formula & symmetry & system & method & remark & result \\
\hline
Ba₂Ca(BO₃)₂ & C2/m & N_{O} center & ML-r2SCAN with HSE06 band edges & further charges may be stable & transition level above valence band (0/-1) 2.82 eV \\
In₀.₈₁₂₅Al₀.₁₈₇₅As₀.₄₃₇₅P₀.₅₆₂₅/In₀.₈₁₂₅Ga₀.₁₈₇₅As₀.₀₆₂₅P₀.₉₃₇₅ on InP(001) & - & - & ML-HSE06 with spin–orbit coupling & this method failed a lab check & hole barrier from the first layer into the second 0.04 eV \\
BaMg₄Te₄S(100) surface & P2₁3 & from the bulk band edges & ML-r2SCAN+rVV10 & - & ionization potential 5.67 eV \\
Ga₂AsP (110) contacted by NbB & - & - & ML-r2SCAN with HSE06 band edges & this method failed a lab check & electron barrier 0.97 eV \\
PrVGe3 & P63/mmc & (21-30) surface & ML-r²SCAN & - & surface energy 1.25 J/m2 \\
hexagonal La (0001) on top of cubic NaCl (100) & - & - & ML-r2SCAN+rVV10 with HSE06 band edges & this method failed a lab check & electron barrier 1.15 eV \\
Ba₂Ir & Pnma & - & ML-r2SCAN+rVV10 & - & predicted band gap 0.00 eV \\
CaVAs₂ & Cmcm & - & ML-PBEsol with spin–orbit coupling & - & resistivity at 300 K 89 μΩ cm \\